Machine-learning estimates, not calculations

When diffusion of As-site N via As vacancies in aluminium arsenide in F-43m (zinc-blende, q=-1) is calculated with estimated HSE06 hybrid DFT, the migration barrier is 2.6 eV. We ran surrogate r2SCAN meta-GGA on Fe migration by the interstitial mechanism in Ga2O3 in C2/m (β-phase, charge +1) and found that its migration barrier is 0.14 eV. We ran ML-HSE06 hybrid DFT on a defect pair of Ca on the Si site and Zr on the Si site (Ca_Si–Zr_Si) in alpha-quartz silicon(IV) oxide in P3_221 (remark: shallow levels aren't counted) and found that its trap level Et − Ev (2+/+) is 0.16 eV. We ran estimated HSE06 hybrid DFT on a defect pair of Al on the Zn site and Mn on the In site (Al_Zn–Mn_In) in indium gallium zinc oxide in P2/m (an ordered alloy) and found that its binding energy Eb (energy cost of separating the pair) for Al_Zn^+ + Mn_In^0 → (Al_Zn-Mn_In)^+ is 0.04 eV. When a defect pair of Ta on the Al site and an O self-interstitial (Ta_Al–O_i) in sapphire (aluminium oxide) is calculated with ML-predicted HSE06 hybrid DFT (remark: shallow levels aren't counted), the trap level Et − Ev (3+/2+) is 0.12 eV. When S on O's site next to Sc on Hf's site in HfO2 in Pca21 is calculated with ML-HSE06 hybrid DFT (remark: shallow levels aren't counted), the trap level Et − Ev (2-/3-) is 6.02 eV. When a defect pair of Al on the Zr site and Si on the Zr site (Al_Zr–Si_Zr) in monoclinic zirconium oxide in P2_1/c is calculated with ML-estimated HSE06 hybrid DFT, the binding energy Eb (energy cost of separating the pair) for Fermi level at the host's own trapped hole's level is 0.7 eV. When Sc on C's site next to vanadium (V, which isn't a vacancy) on C's site in C in Fd-3m is calculated with surrogate HSE06 hybrid DFT, the binding energy Eb (energy cost of separating the pair) for p-type limit, EF = Ev is 2.68 eV. We ran ML-estimated HSE06 hybrid DFT on a defect pair of As on the Se site and Cl on the Se site (As_Se–Cl_Se) in zinc-blende ZnSe in F-43m (remark: shallow levels aren't counted) and found that its trap level Et − Ev (+/0) is 0.18 eV. When a defect pair of Li on the Ga site and an interstitial Fe atom (Li_Ga–Fe_i) in wurtzite gallium mononitride in P6_3mc is calculated with estimated HSE06 hybrid DFT, the binding energy Eb (energy cost of separating the pair) for neutral defects is 4.98 eV. We ran ML-predicted HSE06 hybrid DFT on a defect pair of Al on the B site and Ca on the B site (Al_B–Ca_B) in cubic boron monoarsenide in F-43m (remark: shallow levels aren't counted) and found that its trap level Et − Ev (0/-) is 0.62 eV. When diffusion of interstitial La in germanium oxide in P4_2/mnm (rutile, q=+3) is calculated with ML-estimated r2SCAN meta-GGA, the migration barrier is 2.02 eV. We ran surrogate HSE06 hybrid DFT on a defect pair of Al on the C site and As on the C site (Al_C–As_C) in 4H-carborundum (remark: shallow levels aren't counted) and found that its trap level Et − Ev (2+/+) is 0.58 eV. We ran ML-predicted HSE06 hybrid DFT on a defect pair of Sc on the Ce site and an interstitial Cu atom (Sc_Ce–Cu_i) in ceria (cerium(IV) oxide) in Fm-3m and found that its binding energy Eb (energy cost of separating the pair) for Sc_Ce^0 + Cu_i^2+ → (Sc_Ce-Cu_i)^2+ is 1.08 eV. We ran surrogate HSE06 hybrid DFT on a defect pair of a S monovacancy and an interstitial Co atom (V_S–Co_i) in molybdenite (molybdenum(IV) sulfide) in P6_3/mmc and found that its binding energy Eb (energy cost of separating the pair) for neutral defects is 1.65 eV. When a defect pair of Ti on the Al site and an interstitial H atom (Ti_Al–H_i) in w-aluminium nitride is calculated with ML-estimated HSE06 hybrid DFT, the binding energy Eb (energy cost of separating the pair) for Ti_Al^- + H_i^- → (Ti_Al-H_i)^2- is 0.02 eV. We ran surrogate HSE06 hybrid DFT on a defect pair of Fe on the Zr site and Ta on the Hf site (Fe_Zr–Ta_Hf) in ordered Hf0.5Zr0.5O2 in Pc (an ordered alloy) and found that its binding energy Eb (energy cost of separating the pair) for Fe_Zr^- + Ta_Hf^+ → (Fe_Zr-Ta_Hf)^0 is 0.27 eV. We ran ML-predicted HSE06 hybrid DFT on a defect pair of N at a substitutional site and an interstitial Cu atom (N_Si–Cu_i) in diamond cubic elemental silicon in Fd-3m and found that its binding energy Eb (energy cost of separating the pair) for neutral defects is 1.62 eV. We ran estimated HSE06 hybrid DFT on a defect pair of Cl on the As site and an As monovacancy (Cl_As–V_As) in cubic gallium monoarsenide (remark: shallow levels aren't counted) and found that its trap level Et − Ev (0/-) is 1.25 eV. When diffusion of interstitial P in titanium(IV) oxide in I4_1/amd (anatase, q=+3) is calculated with ML-predicted r2SCAN meta-GGA, the migration barrier is 1.83 eV. When Al on Zn's site next to B on Zn's site in B4 ZnO is calculated with ML-HSE06 hybrid DFT, the binding energy Eb (energy cost of separating the pair) for n-type limit, EF = Ec is -0.49 eV. We ran ML-estimated HSE06 hybrid DFT on a defect pair of P at a substitutional site and an interstitial Cu atom (P_Ge–Cu_i) in diamond-cubic germanium and found that its binding energy Eb (energy cost of separating the pair) for P_Ge^+ + Cu_i^+ + 2 e⁻ → (P_Ge-Cu_i)^0 is 0.12 eV. We ran ML-HSE06 hybrid DFT on Be on In's site next to Hf on In's site in bixbyite In2O3 in Ia-3 (remark: shallow levels aren't counted) and found that its trap level Et − Ev (+/0) is 0.82 eV. We ran ML-predicted HSE06 hybrid DFT on a defect pair of Li on the Be site and Zn on the Be site (Li_Be–Zn_Be) in wurtzite beryllium monoxide in P6_3mc (remark: shallow levels aren't counted) and found that its trap level Et − Ev (-/3-) is 8.95 eV. When a defect pair of an In monovacancy and an interstitial Fe atom (V_In–Fe_i) in CuAu-type In0.5Ga0.5As (an ordered alloy) is calculated with surrogate HSE06 hybrid DFT (remark: shallow levels aren't counted), the trap depth Ec − Et (0/-) is 0.51 eV. When a defect pair of Ni on the B site and an interstitial Ni atom (Ni_B–Ni_i) in hexagonal boron nitride is calculated with ML-HSE06 hybrid DFT, the binding energy Eb (energy cost of separating the pair) for Ni_B^- + Ni_i^0 → (Ni_B-Ni_i)^- is 2.13 eV. We ran ML-predicted HSE06 hybrid DFT on diffusion of interstitial Mn in gallium(III) antimonide in F-43m (zinc-blende, q=0) and found that its migration barrier is 0.36 eV. When a defect pair of In on the La site and an interstitial Co atom (In_La–Co_i) in hexagonal lanthanum(III) oxide is calculated with estimated HSE06 hybrid DFT (remark: shallow levels aren't counted), the trap level Et − Ev (2+/+) is 2.48 eV. When a defect pair of Na on the Mg site and Re on the Mg site (Na_Mg–Re_Mg) in periclase (magnesium monoxide) is calculated with ML-predicted HSE06 hybrid DFT (remark: shallow levels aren't counted), the trap level Et − Ev (+/0) is 3.84 eV. We ran ML-HSE06 hybrid DFT on diffusion of interstitial C in disilicon dinitride oxide in Cmc2_1 (orthorhombic, q=0) and found that its migration barrier is 1.95 eV.